Surrogate-model predictions

{"compound": "TiN (100)/Pr₂O₂S (0001) interface", "method": "ML-estimated r2SCAN+rVV10", "remark": "this method failed a lab check: work of separation", "W_sep [J m⁻²]": 0.96}
{"compound": "MgSe (100)/Mg₃NF₃ (100) interface", "method": "ML-estimated r2SCAN+rVV10", "W_sep [J m⁻²]": 0.5}
{"compound": "BiOCl (001)/CaI₂ (0001) interface", "method": "ML-estimated r2SCAN+rVV10", "W_sep [J m⁻²]": 0.19}
{"compound": "Ca₃SiO (100)/NaF (100) interface", "method": "ML-estimated r2SCAN+rVV10", "W_sep [J m⁻²]": 0.45}
{"compound": "I4/mcm Cr5B3(001) on Fd-3m LaRh2(100)", "method": "ML-estimated r2SCAN+rVV10", "W_sep [J m⁻²]": 4.27}
{"compound": "NbSi₂ (0001)/Ru (101̄0) interface", "method": "ML-estimated r2SCAN+rVV10", "W_sep [J m⁻²]": 5.49}
{"compound": "trigonal La₂O₃ (0001)/K₂PtCl₆ (111) interface", "method": "ML-estimated r2SCAN+rVV10", "W_sep [J m⁻²]": 0.77}
{"compound": "Sb(0001) on V2C(110) (ζ-Fe2N structure)", "method": "ML-estimated r2SCAN+rVV10", "remark": "this method has passed no lab check, and failed one on pairs that react", "W_sep [J m⁻²]": 2.03}
{"compound": "SrZrN₂ (101̄4)/ZnAl₂S₄ (110) interface", "method": "ML-estimated r2SCAN+rVV10", "W_sep [J m⁻²]": 0.91}
{"compound": "TiS₃ (001)/SrBiO₃ (010) interface", "method": "ML-estimated r2SCAN+rVV10", "W_sep [J m⁻²]": 0.54}
{"compound": "P63/mmc Mg(0001) on Fddd RuGa2(001)", "method": "ML-estimated r2SCAN+rVV10", "remark": "this method failed a lab check: work of separation", "W_sep [J m⁻²]": 2.15}
{"compound": "P63/mmc Re(0001) on P6/mmm ZrB2(10-11)", "method": "ML-estimated r2SCAN+rVV10", "W_sep [J m⁻²]": 4.39}
{"compound": "CuNbO₃ (110)/La₂O₂Te (101) interface", "method": "ML-estimated r2SCAN+rVV10", "W_sep [J m⁻²]": 0.9}
{"compound": "P63/mmc Ti2GaN(0001) on Fm-3m YH2(110)", "method": "ML-estimated r2SCAN+rVV10", "W_sep [J m⁻²]": 2.03}
{"compound": "Cmcm Zr3AlN(001) on Fm-3m TbAs(100)", "method": "ML-estimated r2SCAN+rVV10", "W_sep [J m⁻²]": 2.05}
{"compound": "ThSe (100)/CsCl (110) interface", "method": "ML-estimated r2SCAN+rVV10", "remark": "this method failed a lab check: work of separation", "W_sep [J m⁻²]": 0.31}